# Surrogate-model predictions for known or invented materials

ML-DFT (r2SCAN) run on Pd10SeSb6 [No. 162] finished: optical reflectivity R at 650 nm = 62.9 %